Properties predicted by machine learning for known or invented materials:

NbMg on amorphous SiO2 by ML-r2SCAN (remark: a learned potential made the glass; this method failed a lab check) -> effective work function 3.38 eV
Fe3Mg electrode on a-Al2O3 by ML-r2SCAN (remark: a learned potential made the glass; this method failed a lab check) -> effective work function 3.53 eV
V3Ti on amorphous HfO2 by ML-r2SCAN (remark: a learned potential made the glass; this method failed a lab check) -> effective work function 3.67 eV
Cd3Sn electrode on a-HfO2 by ML-r2SCAN (remark: a learned potential made the glass; this method failed a lab check) -> effective work function 3.99 eV